Estimates only: a machine-learned model predicted what each named method would give, and no value below is a calculation or measurement. Some random noise has been added.

For the Cd-Zn pair (Cd_Zr–Zn_i) in zirconium orthosilicate (I41/amd, No. 141), ML-estimated HSE06 gives the E_b (neutral pair from neutral constituents, energy released on pairing) as 6.35 eV.
Turning to Y_Si-Vac_Si in Si, the ML-estimated HSE06 binding energy (positive if they attract) (between neutral defects) amounts to 3.21 eV.
The value we adopt for the ML-estimated HSE06 Eb (neutral pair from neutral constituents, > 0 is attractive) of Ptᵢ–Zn_Ca in cubic CaF₂ is about 2.38 eV.
Our ML-estimated HSE06 estimate of the complex binding energy (positive = bound) for neutral defects for the Hf(i)–Na(Ge) pair in diamond-cubic germanium is 2.76 eV.
[ML-estimated HSE06] The Eb (neutral defects, energy cost of separating the pair) for a pair made of the S interstitial and Pd replacing B (S(i)–Pd(B)) in h-BN is about 1.9 eV.
